Estimated by a model fitted to DFT

Within estimated r²SCAN+rVV10, PtCoO2(0001) [R-3m]/ZnSe(110) [F-43m] (remark: this method failed a lab check: work of separation) is found to have a work of separation (WoS) of 2.59 J/m^2. Within estimated r²SCAN+rVV10, BaAg2(011) [Imma]/CdTe(110) [F-43m] (remark: this method failed a lab check: work of separation) is found to have a work of separation (WoS) of 0.88 J/m^2. P63/mmc Ru(10-11) on Im-3m Ra(110) was studied in estimated r²SCAN+rVV10, where its work of separation (WoS) equals 2.22 J/m^2. Within estimated r²SCAN+rVV10, Fd-3m LaNi2(100) on Fm-3m Pb(100) is found to have a work of separation (WoS) of 1.82 J/m^2.